This document contains no calculations or measurements, only machine-learned estimates of what each named method would give. Some random noise has been added.

If you need the dopant segregation energy (best interface site relative to the semiconductor interior, negative if the interface is preferred) for an interstitial tantalum atom sitting between the YC2 film and the Ge(111) surface (remark: an idealized interface), estimated r²SCAN gives -2.4 eV.
Note that the estimated r²SCAN+rVV10 relaxed adhesion energy (work per area to split the interface, minimized over which surface keeps the impurity) for an interface holding 1.2e15 atoms/cm² of boron between Al3Sc(111) and Al-terminated Ta2AlC(0001) (remark: this method has passed no lab check, and failed one on pairs that react) is 2.69 J m-2.
The entry for In(101) in contact with TiSi(001) across an interface containing chlorine at 0.58 monolayer coverage (remark: not checked against measurements) records the estimated r²SCAN relaxed separation work as 0.6 J m-2.
Estimated HSE | Br on As's site next to interstitial F in zinc-blende AlAs (F-43m) | E$_{bind}$ (energy cost of separating the pair) for neutral pair from neutral constituents | 2.66 eV
Turning to tellurium on the Si sublattice placed at the AuCu-on-Si(001) interface (remark: an idealized interface), the estimated r²SCAN segregation energy (best interface site versus semiconductor bulk, negative values favour pile-up) amounts to about -1.91 eV.
[estimated r²SCAN] The segregation energy (dopant energy at the best interface site minus that inside the semiconductor) for carbon substituting for Si located at the Si(001)/Gd boundary (remark: an idealized interface) is -0.7 eV.
The estimated HSE value of the incremental binding energy (separate cluster and interstitial minus the combined complex, all neutral) for a single molybdenum interstitial trapped by the CV complex in α-Ge is 4.3 eV.
In this work, the work of separation after relaxation for Pd(001) on Pd-terminated PdCoO2(0001) with sulfur at 1/4 monolayer coverage where the two meet (remark: this method has passed no lab check, and failed one on pairs that react) at the estimated r²SCAN+rVV10 level is about 3.0 J m-2.
Going by estimated r²SCAN, the segregation energy (best interface site versus semiconductor bulk, negative values favour pile-up) for hydrogen at an interstitial site at the ZrGe/Ge(111) interface (remark: an idealized interface) should be -1.0 eV.
This section concerns the vacancy-dopant cluster SeSV in Ge, whose overall cluster binding energy (all species neutral, positive when more stable than the fully separated parts) in estimated HSE is 4.56 eV.
The value we adopt for the estimated r²SCAN segregation energy of indium at a site normally held by Ge at the interface between a-Al0.8Y0.2O1.5 and Ge(001) (remark: an idealized interface; a learned potential made the glass) is -0.4 eV.
Property: cluster binding energy (isolated neutral vacancy and dopants minus the neutral cluster); system: the P2GaV complex in diamond-cubic germanium (Fd-3m); estimated HSE value: about 3.7 eV.
